Surrogate-model predictions

ML-predicted HSE06 gives Fe on the Al site next to N substituting for O in α-Al2O3 [R-3c] (remark: shallow levels aren't counted) a +2/+1 transition level relative to the CBM (downward) of 6.96 eV.